ML estimates for possibly hypothetical materials.

ML-r2SCAN+U+rVV10 gives MgFe2AgI4Br4 (space group P-1) a conduction-band effective mass of 16.9 m_e.
ML-r2SCAN meta-GGA predicts that a neutral Mn vacancy defect in HMn2Zr4 (space group Fd-3m) (Mn-rich) has a ΔEf of 1.55 eV.
ML-r2SCAN with HSE06's shift gives amorphous Al37Ge32B31 oxide (remark: a learned potential made the glass; this method failed a lab check) an estimated Tauc gap of 5.13 eV.
ML-r2SCAN meta-GGA predicts that Al8GeIr2 (space group C2/m) has a plasma energy of 4.14 eV.